Estimates for ideal, clean interfaces

With ML-r2SCAN+rVV10, we obtain for a film of Pt6Si5(001) (P21/m) on AuSn(10-11) (P63/mmc) a work of separation W_sep of 2.1 J/m2.

Calculations on a film of palladium monosilicide (101) (Pnma) on holmium nitride (100) (Fm-3m) with ML-r2SCAN+rVV10 (remark: this method failed a lab check: work of separation) yield a work of separation W_sep of 1.6 J/m2.